Surrogate-model predictions

## diamond cubic Si, potassium replacing a silicon atom next to a C_i interstitial
ML-predicted HSE06 results
fixed-charge binding energy (q = 0): 1.74 eV

## wurtzite ZnO [P63mc], complex of strontium in place of one zinc atom and a zinc vacancy
ML-HSE06 results
binding energy when E_F lies at mid-gap: 0.5 eV